Learned estimates of DFT results for possibly hypothetical materials (not simulated directly)

Formula, Theory, Interface energy [J/m²]
Mo/6H-SiC(0001) metal-semiconductor junction, ML-r²SCAN, 1.85
Sc3RuC4/Ge(111) metal-semiconductor junction, ML-r²SCAN, 0.04
Mo2B on BeTe(001), ML-r²SCAN, 1.89
Tl on 4H-SiC(0001), ML-r²SCAN, 2.22
Sc5Sn3/Si(111) metal-semiconductor junction, ML-r²SCAN, 0.26
Zr5Ge3/O-terminated diamond(110) metal-semiconductor junction, ML-r²SCAN, -3.42
HfCo/InGaAs2(110) metal-semiconductor junction, ML-r²SCAN, 0.57
YSi/InGaP2(110) metal-semiconductor junction, ML-r²SCAN, -0.57
Pd2B on Si(111), ML-r²SCAN, -0.06
ZrCr2/ZnS(001) metal-semiconductor junction, ML-r²SCAN, -0.23
Nb4N5/AlP(110) metal-semiconductor junction, ML-r²SCAN, 1.59
RuSb/β-Ga2O3(001) metal-semiconductor junction, ML-r²SCAN, 1.46